Predictions of a model fitted to DFT for known or invented materials (not calculations)

When a-Y0.6Al0.4O1.5 in contact with MoTe2 monolayer is calculated with ML-r²SCAN with hybrid band edges (remark: a learned potential made the glass; this method failed a lab check), the ΔEc (Y0.6Al0.4O1.5 relative to MoTe2) is 2.56 eV.
When a-Lu0.9Mg0.1O1.45 in contact with Ge is calculated with ML-r²SCAN with hybrid band edges (remark: a learned potential made the glass; this method failed a lab check), the ΔEc (Lu0.9Mg0.1O1.45 relative to Ge) is 2.64 eV.
We ran ML-r²SCAN with hybrid band edges on a-Si0.6Tb0.4O1.8 in contact with WSe2 monolayer (remark: a learned potential made the glass; this method failed a lab check; 4f levels left out) and found that its ΔEc (Si0.6Tb0.4O1.8 relative to WSe2) is 2.06 eV.
We ran ML-r²SCAN with hybrid band edges on a-Tm0.7La0.3O1.29N0.14 in contact with 4H-SiC (remark: a learned potential made the glass; this method failed a lab check; 4f levels left out) and found that its ΔEc (Tm0.7La0.3O1.29N0.14 relative to 4H-SiC) is 0.09 eV.
When a-La0.6Zr0.4O1.7 in contact with MoS2 monolayer is calculated with ML-r²SCAN with hybrid band edges (remark: a learned potential made the glass; this method failed a lab check), the ΔEc (La0.6Zr0.4O1.7 relative to MoS2) is 3.45 eV.
We ran ML-r²SCAN with hybrid band edges on a-Si0.8Al0.2O1.63N0.18 in contact with GaN (remark: a learned potential made the glass; this method failed a lab check) and found that its ΔEc (Si0.8Al0.2O1.63N0.18 relative to GaN) is 3.79 eV.
We ran ML-r²SCAN with hybrid band edges on a-Ho0.5Ta0.5O1.45N0.36 in contact with GaN (remark: a learned potential made the glass; this method failed a lab check; 4f levels left out) and found that its ΔEc (Ho0.5Ta0.5O1.45N0.36 relative to GaN) is 1.12 eV.
When a-Al2Sr2O5 in contact with Si is calculated with ML-r²SCAN with hybrid band edges (remark: a learned potential made the glass; this method failed a lab check), the ΔEc (Al2Sr2O5 relative to Si) is 1.58 eV.
When amorphous Ti2Ba2O5 on 4H-SiC is calculated with ML-r²SCAN with hybrid band edges (remark: a learned potential made the glass; this method failed a lab check), the ΔEc (Ti2Ba2O5 relative to 4H-SiC) is 0.28 eV.
When amorphous Zr0.7Nb0.3O2.15 on 3C-SiC is calculated with ML-r²SCAN with hybrid band edges (remark: a learned potential made the glass; this method failed a lab check), the ΔEc (Zr0.7Nb0.3O2.15 relative to 3C-SiC) is 1.27 eV.
When a-Si0.9B0.1O1.95 in contact with Si is calculated with ML-r²SCAN with hybrid band edges (remark: a learned potential made the glass; this method failed a lab check), the ΔEc (Si0.9B0.1O1.95 relative to Si) is 3.24 eV.
We ran ML-r²SCAN with hybrid band edges on a-Ca0.8Sc0.2O1.1 in contact with Si (remark: a learned potential made the glass; this method failed a lab check) and found that its ΔEc (Ca0.8Sc0.2O1.1 relative to Si) is 1.31 eV.
We ran ML-r²SCAN with hybrid band edges on a-Hf0.6Ga0.4O1.1N0.47 in contact with SiGe (remark: a learned potential made the glass; this method failed a lab check) and found that its ΔEc (Hf0.6Ga0.4O1.1N0.47 relative to SiGe) is 1.21 eV.
We ran ML-r²SCAN with hybrid band edges on a-ZrTiO4 in contact with 4H-SiC (remark: a learned potential made the glass; this method failed a lab check) and found that its ΔEc (ZrTiO4 relative to 4H-SiC) is -0.20 eV.
We ran ML-r²SCAN with hybrid band edges on a-Ca0.8Y0.2O1.1 in contact with InAs (remark: a learned potential made the glass; this method failed a lab check) and found that its ΔEc (Ca0.8Y0.2O1.1 relative to InAs) is 2.85 eV.
We ran ML-r²SCAN with hybrid band edges on a-Y0.5P0.5O1.22N0.52 in contact with GaN (remark: a learned potential made the glass; this method failed a lab check) and found that its ΔEc (Y0.5P0.5O1.22N0.52 relative to GaN) is 2.73 eV.
We ran ML-r²SCAN with hybrid band edges on amorphous Sc0.6Si0.4O1.03N0.44 on 4H-SiC (remark: a learned potential made the glass; this method failed a lab check) and found that its ΔEc (Sc0.6Si0.4O1.03N0.44 relative to 4H-SiC) is 1.10 eV.
When a-B2Ti2O7 in contact with InP is calculated with ML-r²SCAN with hybrid band edges (remark: a learned potential made the glass; this method failed a lab check), the ΔEc (B2Ti2O7 relative to InP) is 1.83 eV.
We ran ML-r²SCAN with hybrid band edges on a-Sr0.6La0.4O1.2 in contact with GaN (remark: a learned potential made the glass; this method failed a lab check) and found that its ΔEc (Sr0.6La0.4O1.2 relative to GaN) is 1.28 eV.
When a-Ba0.7Si0.3O1.3 in contact with GaAs is calculated with ML-r²SCAN with hybrid band edges (remark: a learned potential made the glass; this method failed a lab check), the ΔEc (Ba0.7Si0.3O1.3 relative to GaAs) is 1.89 eV.
When a-Mg0.7Y0.3O1.15 in contact with 4H-SiC is calculated with ML-r²SCAN with hybrid band edges (remark: a learned potential made the glass; this method failed a lab check), the ΔEc (Mg0.7Y0.3O1.15 relative to 4H-SiC) is -0.06 eV.
When a-Mg0.6Hf0.4O1.4 in contact with 4H-SiC is calculated with ML-r²SCAN with hybrid band edges (remark: a learned potential made the glass; this method failed a lab check), the ΔEc (Mg0.6Hf0.4O1.4 relative to 4H-SiC) is 0.53 eV.
When a-Al0.6Sr0.4O1.3 in contact with 4H-SiC is calculated with ML-r²SCAN with hybrid band edges (remark: a learned potential made the glass; this method failed a lab check), the ΔEc (Al0.6Sr0.4O1.3 relative to 4H-SiC) is 0.70 eV.
When a-Ta0.8Si0.2O0.97N0.42 in contact with GaN is calculated with ML-r²SCAN with hybrid band edges (remark: a learned potential made the glass; this method failed a lab check), the ΔEc (Ta0.8Si0.2O0.97N0.42 relative to GaN) is 0.79 eV.
We ran ML-r²SCAN with hybrid band edges on amorphous ErYO3 on 4H-SiC (remark: a learned potential made the glass; this method failed a lab check; 4f levels left out) and found that its ΔEc (ErYO3 relative to 4H-SiC) is -0.13 eV.
We ran ML-r²SCAN with hybrid band edges on a-Hf0.8Sr0.2O1.8 in contact with GaN (remark: a learned potential made the glass; this method failed a lab check) and found that its ΔEc (Hf0.8Sr0.2O1.8 relative to GaN) is 2.00 eV.
We ran ML-r²SCAN with hybrid band edges on amorphous Si0.6Ge0.4O2 on Ge (remark: a learned potential made the glass; this method failed a lab check) and found that its ΔEc (Si0.6Ge0.4O2 relative to Ge) is 3.07 eV.
When a-Ti0.9Be0.1O1.9 in contact with 4H-SiC is calculated with ML-r²SCAN with hybrid band edges (remark: a learned potential made the glass; this method failed a lab check), the ΔEc (Ti0.9Be0.1O1.9 relative to 4H-SiC) is -0.40 eV.
We ran ML-r²SCAN with hybrid band edges on amorphous Ta0.6Al0.4O2.1 on monolayer MoS2 (remark: a learned potential made the glass; this method failed a lab check) and found that its ΔEc (Ta0.6Al0.4O2.1 relative to MoS2) is 1.51 eV.
When amorphous Al1O1.09N0.27 on monolayer WSe2 is calculated with ML-r²SCAN with hybrid band edges (remark: a learned potential made the glass; this method failed a lab check), the ΔEc (Al1O1.09N0.27 relative to WSe2) is 1.19 eV.
We ran ML-r²SCAN with hybrid band edges on amorphous Al0.8B0.2O0.6N0.6 on 4H-SiC (remark: a learned potential made the glass; this method failed a lab check) and found that its ΔEc (Al0.8B0.2O0.6N0.6 relative to 4H-SiC) is 0.87 eV.
When amorphous La0.9Mg0.1O1.45 on 4H-SiC is calculated with ML-r²SCAN with hybrid band edges (remark: a learned potential made the glass; this method failed a lab check), the ΔEc (La0.9Mg0.1O1.45 relative to 4H-SiC) is 0.14 eV.